These calculated values have been blurred a little, so none is exact.

In this work, the ΔEc (Sb2Se3 relative to Ba4As2O) for antimony selenide (100) [Pnma] on a Ba4As2O(001) [I4/mmm] substrate at the approximate r2SCAN+rVV10 with HSE06 band edges level is about -0.5 eV.
The approximate r2SCAN+rVV10 with HSE06 band edges ΔEc (CaF2 relative to AlN) for calcium fluoride (110) [Fm-3m] on an aluminum nitride (11-20) [P6_3mc] substrate is -0.5 eV.
Applied to Immm CsO(010) on Pnma GeS(100), approximate r2SCAN+rVV10 with HSE06 band edges gives the ΔEc (CsO relative to GeS) as 1.47 eV.
When I41/a BaMoO4(101) on Cmc21 Si2N2O(110) is treated with approximate r2SCAN+rVV10 with HSE06 band edges, the ΔEc (BaMoO4 relative to Si2N2O) is -1.9 eV.
Within approximate r2SCAN+rVV10 with HSE06 band edges, the ΔEc (GaN relative to NaI) for F-43m GaN(100) on Fm-3m NaI(100) comes to about -1.1 eV.
At the approximate r2SCAN+rVV10 with HSE06 band edges level, the ΔEc (AlP relative to Si3N4) for F-43m AlP(111)A on P63/m Si3N4(0001) is -3.9 eV.
Using approximate r2SCAN+rVV10 with HSE06 band edges, we find that the ΔEc (YScO3 relative to GeSe) for yttrium scandate (100) [Pnma] on a germanium selenide (001) [Pnma] substrate is about 2.66 eV.
